# Machine-learning estimates (not first-principles results)

Q: What does ML-r²SCAN shifted to the HSE06 gap give for orthorhombic Rb2HVO3 in Pnma, no. 62?
A: The birefringence Δn at 589 nm is 0.081.

Q: What does ML-r²SCAN shifted to the HSE06 gap give for Si3Ga3Al2SnO14 in P321?
A: The birefringence Δn at 589 nm is 0.084.